Surrogate-model predictions

[ML-predicted DFT-HSE06] β-Ga2O3 in C2/m, F on O's site next to Sb on Ga's site (remark: shallow levels aren't counted): (+3/+1) thermodynamic transition level above the valence band edge = 2.64 eV
[ML-DFT-HSE06] wurtzite ZnO in P6_3mc, defect pair of the Zn self-interstitial and Li at an interstitial site: pair binding energy (energy cost of separating the pair) for neutral pair from neutral constituents = -0.32 eV
[ML-DFT-HSE06] α-Al2O3 in R-3c, N on O's site next to Sn on Al's site (remark: shallow levels aren't counted): (+1/0) thermodynamic transition level above the valence band edge = 1.99 eV
[ML-predicted DFT-HSE06] rutile GeO2, defect pair of a Zn substitutional on Ge and a Ti substitutional on Ge: pair binding energy (energy cost of separating the pair) for Ti_Ge (q = 0) + Zn_Ge (q = +1) ⇌ (Ti_Ge-Zn_Ge) (q = +1) = 0.19 eV
[surrogate DFT-HSE06] 2H-WS2 in P6_3/mmc, defect pair of Na at an interstitial site and Fe at an interstitial site (remark: shallow levels aren't counted): (+2/+1) thermodynamic transition level above the valence band edge = 0.76 eV
[surrogate DFT-HSE06] wurtzite GaN in P6_3mc, defect pair of vanadium at an interstitial site and vanadium at an interstitial site: pair binding energy (energy cost of separating the pair) for neutral pair from neutral constituents = 1.74 eV
[surrogate DFT-HSE06] ZB GaAs, defect pair of Ni at an interstitial site and a Mg substitutional on Ga (remark: shallow levels aren't counted): (+1/0) thermodynamic transition level above the valence band edge = 0.37 eV
[ML-DFT-r2SCAN] HfO2 in Pca2_1, Pd_i migration, polar orthorhombic, q = +1: migration barrier = 1.73 eV
[estimated DFT-HSE06] MgO in Fm-3m, As_i migration, rock-salt, q = +1: migration barrier = 1.01 eV
[ML-estimated DFT-HSE06] h-BN, defect pair of Co at an interstitial site and a F substitutional on N: pair binding energy (energy cost of separating the pair) for F_N (q = 0) + Co_i (q = +1) ⇌ (F_N-Co_i) (q = +1) = 1.27 eV
[estimated DFT-HSE06] monoclinic ZrO2 in P21/c, Ca on Zr's site next to Se on O's site (remark: shallow levels aren't counted): (0/-2) thermodynamic transition level above the valence band edge = 2.28 eV
[ML-estimated DFT-HSE06] β-Si3N4, defect pair of an Y substitutional on Si and a Ge substitutional on Si (remark: shallow levels aren't counted): (+1/0) thermodynamic transition level above the valence band edge = 0.23 eV
[estimated DFT-HSE06] zinc-blende CdTe in F-43m, defect pair of Ni at an interstitial site and H at an interstitial site: pair binding energy (energy cost of separating the pair) for EF at midgap = 0.28 eV
[ML-DFT-r2SCAN] CaF2 in Fm-3m, Te_i migration, fluorite-type, q = -2: migration barrier = 1.25 eV
[ML-estimated DFT-r2SCAN] ZnTe in F-43m, Al_i migration, zinc-blende, q = 0: migration barrier = 1.06 eV
[surrogate DFT-HSE06] diamond-cubic Ge in Fd-3m, interstitial Cu next to interstitial Li (remark: shallow levels aren't counted): (+2/0) thermodynamic transition level above the valence band edge = 0.64 eV